Estimates from a network trained on simulations for materials that may not exist

* β-(AlₓIn₁₋ₓ)₂O₃ (x = 0.75)/β-AlₓIn₁₋ₓGaO₃ (x = 0.75) grown on β-In₀.₂₅Ga₁.₇₅O₃(001): an ML model of a dielectric-dependent hybrid + SOC (remark: this method failed a lab check) barrier height for electrons going from β-Al₁.₅In₀.₅O₃ to β-Al₀.₇₅In₀.₂₅GaO₃ -0.39 eV
* Tb(0001) contact to CaGa₄O₇(100): ML-r²SCAN+rVV10 with HSE06 band edges (remark: this method failed a lab check; 4f levels left out) n-type barrier height 0.17 eV